# Neural-network predictions for possibly hypothetical materials (not calculations)

With ML-r2SCAN, we obtain for Ca3Zn3Bi4 (I-43d) (at 300 K) a median lifetime (heat carriers) of 13.7 ps.